# Values estimated by a neural network (not first-principles results)

K2SnCl6(111) grown on MgO2H2(0001) by ML-r2SCAN+rVV10 (remark: this method failed a lab check) → interfacial work of separation 0.3 J/m2
Pm-3m ScAl3(111) on Fm-3m ZrN(100) by ML-r2SCAN+rVV10 (remark: this method failed a lab check) → interfacial work of separation 1.8 J/m2
Al(100) grown on In(110), lattice match 4 by ML-r2SCAN+rVV10 (remark: this method failed a lab check) → interfacial work of separation 1.3 J/m2
NaN3(01-12) grown on Ba2ZnN2(001) by ML-r2SCAN+rVV10 (remark: this method failed a lab check) → interfacial work of separation 0.4 J/m2